ML estimates for real and hypothetical materials.

| crystal | space group | theory | result |
|---|---|---|---|
| Ra₇B₄S₁₃ | C2/c | ML-r2SCAN+rVV10 shifted to the HSE06 gap | direct absorption coefficient at 589 nm 0 per μm |
| Cu₃CoRh₂O₆ | P3̄m1 | ML-r2SCAN+U shifted to the HSE06 gap | ideal solar conversion efficiency of a 0.5 micron thick PV cell without phonon-assisted absorption 9 % |
| CsPdIO₆ | P312 | ML-r2SCAN + SOC | spin splitting ΔEVB 92.6 meV |
| La3Sc2AcO9 | P-3m1 | ML-r2SCAN shifted to the HSE06 gap | ideal solar conversion efficiency of a 0.5 micron thick PV cell without phonon-assisted absorption 0 % |